* Ge34As18Te13Se35 glass: an ML model of a learned potential volumetric mass density 4.67 g/cm^3
* amorphous Ga59La28Y13 oxide: an ML model of a learned potential volumetric mass density 4.99 g/cm^3
* (Al2O3)0.333(GeO2)0.627(TiO2)0.04 glass: an ML model of a learned potential volumetric mass density 3.32 g/cm^3
* amorphous As41Ta30La29 oxide: an ML model of a learned potential volumetric mass density 5.64 g/cm^3
* (Y2O3)0.315(Al2O3)0.298(SiO2)0.387 glass: an ML model of a learned potential volumetric mass density 3.76 g/cm^3
* (SiO2)0.88(SrO)0.08(MgO)0.04 glass: an ML model of a learned potential volumetric mass density 2.40 g/cm^3
* amorphous Ge30Te55S15: an ML model of a learned potential volumetric mass density 4.84 g/cm^3
* amorphous Ta50Sc41Mg9 oxide: an ML model of a learned potential volumetric mass density 5.87 g/cm^3
* Ge16Sb50S34 glass: an ML model of a learned potential volumetric mass density 4.80 g/cm^3
* amorphous Sr57Ge43 oxide: an ML model of a learned potential volumetric mass density 4.21 g/cm^3
* amorphous La31Al28Si21Ti20 oxide: an ML model of a learned potential volumetric mass density 4.25 g/cm^3
* (Al2O3)0.72(Ta2O5)0.28 glass: an ML model of a learned potential volumetric mass density 4.70 g/cm^3
* Ge32As16S52 glass: an ML model of a learned potential volumetric mass density 3.25 g/cm^3
* (MgO)0.57(SiO2)0.37(TiO2)0.06 glass: an ML model of a learned potential volumetric mass density 2.78 g/cm^3
* La0.68Ge0.32O1.107N0.369 glass: an ML model of a learned potential volumetric mass density 5.61 g/cm^3
* Si20As35Te20Se25 glass: an ML model of a learned potential volumetric mass density 4.04 g/cm^3